Surrogate-model predictions

hexagonal Nb₂AlC (0001)/cubic CaS (100) by estimated r²SCAN+rVV10 (remark: this method failed a lab check: work of separation) → work of separation 1.4 J/m²
monoclinic Ni₅Ge₃ (110)/hcp Er (101̄0) by estimated r²SCAN+rVV10 → work of separation 3.69 J/m²
tetragonal KAgO (101)/1:2 ordered perovskite Ba₃MgNb₂O₉ (0001) by estimated r²SCAN+rVV10 → work of separation 0.99 J/m²
IrSi (011) with an Ag (111) overlayer by estimated r²SCAN+rVV10 (remark: this method has passed no lab check, and failed one on pairs that react) → work of separation 2.2 J/m²
A15 Nb₃Au (100)/tetragonal TiAl (110) by estimated r²SCAN+rVV10 → work of separation 3.51 J/m²
Ru(0001) on HfO2(101) (tetragonal zirconia structure) by estimated r²SCAN+rVV10 (remark: this method failed a lab check: a work of adhesion's change between two substrates) → work of separation 1.68 J/m²
tetragonal TiAl (110)/cubic Sc₃InN (100) by estimated r²SCAN+rVV10 → work of separation 2.36 J/m²
monoclinic Hf₂Te (100)/tetragonal Mn₂Au (001) by estimated r²SCAN+rVV10 → work of separation 2.18 J/m²
P4/mmm CoPt(101) on Fm-3m VH2(111) by estimated r²SCAN+rVV10 → work of separation 3.08 J/m²
cubic Fe (110)/CsCl-type TmTl (110) by estimated r²SCAN+rVV10 → work of separation 3.03 J/m²
cubic HfN (100)/hexagonal PdTe (101̄1) by estimated r²SCAN+rVV10 → work of separation 1.86 J/m²
bcc V (110)/orthorhombic LaInO₃ (100) by estimated r²SCAN+rVV10 (remark: this method failed a lab check: work of separation) → work of separation 3.64 J/m²